At the ML-DFT-r2SCAN level, Li7CeN4 (space group P42/nmc) (remark: without LO-TO splitting) shows a highest zone-center phonon frequency of 707 cm-1.
At the ML-r²SCANh level, Ca3HgHf4O12 (space group P21/m) (remark: without LO-TO splitting) shows a highest zone-center phonon frequency of 786 cm-1.